Estimates, from a fitted model

Each compound, then its ML-estimated bulk modulus [GPa]
As12Ru4Y 130
SV0.17Zn0.83 74
InAlO3 210
SbSe 40
HoKSe2 (space group #166) 40
Si7Te16Y6 31
Si3Ni (space group Pnma) 130
La3Ga2 46
F3Li7O2 72
EuGe2Ru2 90
Ga2O4Pd 190
CSnTi3 150
B2VYb 150
Bi2RuY6 (space group #189) 62
silicon monoxide 39
IrO9Rb2Sm4 110